Rough figures, taken from calculations and perturbed at random

{"formula": "zircon, ZrSiO4", "case": "H_i defect in the first coordination shell of one H atom in an interstitial position", "xc": "approximate HSE06", "+2/0 charge-state transition energy above the VBM [eV]": 4.32}
{"formula": "zinc-blende SiGe", "case": "antimony in place of one silicon atom paired with a hydrogen interstitial, an ordered alloy", "xc": "approximate HSE06", "remark": "Sb_Si–H_i(0) can rearrange into a lower defect; Sb_Si–H_i can rearrange into a lower defect", "+2/0 ionization level above the VBM [eV]": -0.28}
{"formula": "silicon", "case": "Al_Si-Si_i pair", "xc": "approximate HSE06", "remark": "Al_Si–Si_i(+2) has rearranged away from the named sites; Al_Si–Si_i(+1) has rearranged away from the named sites", "+2/+1 level, VBM-referenced [eV]": 0.13}
{"formula": "CaF2", "sg": "Fm-3m", "case": "V_Ca-V_Ca pair", "xc": "approximate HSE06", "remark": "the host may rearrange around v_Ca–v_Ca(-2); v_Ca–v_Ca(-3) may not be converged", "ε(-2/-3) above the valence band maximum [eV]": 3.44}
{"formula": "rutile GeO2", "case": "F on O's site next to a vacancy of Ge", "xc": "approximate HSE06", "remark": "F_O–v_Ge can rearrange into a lower defect", "thermodynamic -2/-3 level above the valence band [eV]": 2.01}
{"formula": "germanium", "case": "complex of an empty Ge lattice site and a single Ga atom replacing Ge at nearest-neighbour separation", "xc": "approximate HSE06", "transition level above valence band (-2/-3) [eV]": 0.68}
{"formula": "monoclinic HfO2", "sg": "P21/c", "case": "complex of C on the O sublattice and C at a site normally held by O at nearest-neighbour separation", "xc": "approximate HSE06", "remark": "a level of C_O–C_O may be missing", "+2/+1 level, VBM-referenced [eV]": 3.46}
{"formula": "beta-Si3N4", "sg": "P63/m", "case": "P on Si's site", "xc": "approximate HSE06", "location of ε(+1/-1) above the valence band edge [eV]": 3.8}
{"formula": "InGaZnO4", "sg": "P2/m", "case": "complex of N substituting for O and a Ga vacancy, an ordered alloy", "xc": "approximate HSE06", "remark": "the host may rearrange around N_O–v_Ga(0)", "transition level above valence band (0/-3) [eV]": 2.29}
{"formula": "wurtzite GaN", "sg": "P63mc", "case": "hydrogen interstitial beside manganese at a gallium site", "xc": "approximate HSE06", "+2/+1 ionization level above the VBM [eV]": 0.54}
{"formula": "α-Al2O3", "case": "Si on Al's site next to Ti on Al's site", "xc": "approximate HSE06", "ε(-3/-4) − E_V [eV]": 8.01}
{"formula": "zinc-blende GaSb", "sg": "F-43m", "case": "zinc in place of one gallium atom next to the gallium vacancy", "xc": "approximate HSE06", "ε(-2/-3) − E_V [eV]": 0.39}